Rh3 Y4 (space group R-3m, No. 166) | ML-PBEsol | Young's modulus: 94 GPa
KGaO2 (space group Fd-3m) | ML-r2SCAN | Young's modulus: 88 GPa
Au2 Ge5 (space group C2/c, No. 15) | ML-r2SCAN | Young's modulus: 73 GPa
Ir1 Sr1 Ta1 (space group P4/nmm, No. 129) | ML-r2SCAN | Young's modulus: 78 GPa
Nb1 Ru1 Ta1 V1 (space group P4mm, No. 99) | ML-r2SCAN | Young's modulus: 247 GPa
SrV2InBi2As (space group Ima2) | ML-r2SCAN+rVV10 | Young's modulus: 75 GPa
rubidium chlorate (RbClO3) (space group R3m, No. 160) | ML-r2SCAN | Young's modulus: 27.1 GPa
Al3 Sn1 Ta2 (space group R-3m, No. 166) | ML-r2SCAN | Young's modulus: 225 GPa
Al2 Ca1 I2 O12 Sr1 (space group C2/c, No. 15) | ML-r2SCAN+rVV10 | Young's modulus: 149 GPa
La2 O1 Sn1 (space group I-42d, No. 122) | ML-r2SCAN | Young's modulus: 62 GPa
Br4 Cu15 Fe15 Nd4 (space group R-3m, No. 166) | ML-r2SCAN | Young's modulus: 92 GPa
Cl1 Lu1 O4 W1 (space group P4/nmm, No. 129) | ML-r2SCAN | Young's modulus: 74 GPa